{"compound": "Zn₂SiO₄-II", "system": "H interstitial (Hᵢ)", "method": "an ML model of the study of a defect (r²SCAN, against HSE06's band edges, with one trapped carrier's self-interaction removed)", "remark": "further charges may be stable", "E_form (mid-gap Fermi level, growth conditions favoring the defect) [eV]": 0.49}
{"compound": "KNbO₃/KTa₀.₂₅Nb₀.₇₅O₃ heterostructure, strained to SrZr₀.₇₅Hf₀.₂₅O₃ (001)", "method": "an ML model of a dielectric-dependent hybrid + spin-orbit coupling", "remark": "this method failed a lab check", "conduction band offset ΔE_c (positive if lower in the first layer) [eV]": 0.06}
{"compound": "VRh₄Zn₃", "space_group": "Pmmm", "system": "Rh diffusing interstitially, path: the easiest", "method": "ML-r²SCAN on a learned potential's paths", "migration barrier E_m [eV]": 0.30}
{"compound": "SnHf₂Ni₉(0001)", "space_group": "R3̄m", "method": "ML-r2SCAN", "surface energy per unit area [J m-2]": 1.86}
{"compound": "glassy Si₀.₈₇₂B₀.₁₂₈:H (14 at.% H, ρ = 2.522 g/cm³)", "method": "ML-r²SCAN+rVV10", "remark": "a learned potential made the glass", "ΔE_f [eV atom⁻¹]": 0.29}
{"compound": "Ti₇NiPtC₃", "space_group": "Pmmm", "method": "ML-r²SCAN, quasi-harmonic to first order", "mean linear thermal expansion coefficient at 300 K from r2SCAN [10⁻⁶/K]": 6.9}
{"compound": "CuAu₆In₃(0001)", "space_group": "R3̄", "method": "ML-RPBE", "RPBE-calculated sulfur adsorption energy ΔE_S* [eV]": -0.04}
{"compound": "crystalline MnCr on amorphous Al2O3", "method": "ML-r2SCAN", "remark": "a learned potential made the glass", "work of separation with slabs frozen at the interface geometry [J m-2]": 2.76}
{"compound": "amorphous Ta58W42 oxide", "method": "ML-r²SCAN with HSE06's shift", "remark": "a learned potential made the glass; this method failed a lab check", "predicted Tauc band gap [eV]": 4.13}
{"compound": "Bi₂In₄S₉(001) [P2₁/m]/InVO₄(010) [Cmcm], lattice match 2", "method": "ML-r²SCAN+rVV10 with HSE06 band edges", "valence band offset ΔE_v (positive if lower in the substrate) [eV]": 2.18}
{"compound": "Ba(110) on TiSi2(001) (C49 structure)", "method": "ML-r²SCAN+rVV10", "remark": "this method failed a lab check", "work of separation [J m-2]": 1.69}
{"compound": "Ti4Zn3", "space_group": "P6/mmm", "method": "ML-r2SCAN", "modulus of rigidity (G) [GPa]": 80}